tetragonal TaV₃Ga₃Fe₂ (I4mm) by ML-r2SCAN → G-modulus 78 GPa
CsPdSe (P21/c), Se on Pd's site by ML-r2SCAN+rVV10 with HSE06 band edges (remark: further charges may be stable) → trap level Et − Ev (0/−1) 0.8 eV
Co(101̄0)/1L α-In₂Se₃ (tetrahedral In down) by ML-r2SCAN+rVV10 with HSE06 band edges (remark: this method failed a lab check) → electron barrier height 0.2 eV
Zr4IrCu (I422), (211) surface by an ML model of the study of adsorption in HSE06 (starting from r2SCAN+rVV10's structures) → ΔE_H* (HSE06) -1.2 eV